formula, space group, theory, "ε″ (interband, 1 eV)"
O2CuGe7, #115, ML-r²SCAN, 13.3
HfCu6Pd5, #65, ML-r²SCAN, 36.0
ZrHfSi2, #31, ML-r²SCAN, 39.5
TaVW14, #65, ML-r²SCAN, 27.3
Ga2CoAsC, #123, ML-r²SCAN, 20.8
Hf5Al5V2Ru3, #194, ML-r²SCAN, 42.9
Y4Cu2AuZn, #166, ML-r²SCAN, 23.2
LaInPd, Cmcm, ML-r²SCAN, 30.0
Mn20V2Te3P5O5, #63, ML-r²SCAN+rVV10, 17.1
Ca8La4Mg3Ga, P-1, ML-r²SCAN, 35.7
NiMn3, #47, ML-r²SCAN, 22.8
La2ClGa3, #69, ML-r²SCAN, 19.2
La3Ni4Ga2, C2/m, ML-r²SCAN, 35.2
HfMn3Pd12, P4/mmm, ML-r²SCAN, 28.9
Mg3RhPd3, R-3, ML-r²SCAN, 38.0
PdPS, #198, ML-r²SCAN, 21.1
Ca2Al3Si, Pmm2, ML-r²SCAN, 9.5
Ti4Cu3Ga, #166, ML-r²SCAN, 29.5
Sr2Co6Pd3, #189, ML-r²SCAN, 35.7
CaCuAg3, #160, ML-r²SCAN, 29.3
Mg18TiNb2Fe2Mo, #139, ML-r²SCAN, 41.0
Ca14La7Tm2Mg7N8, #38, ML-r²SCAN, 22.0
Ni2CuSn4, #166, ML-r²SCAN, 28.7
FeRu2RhAl5, #200, ML-r²SCAN, 30.7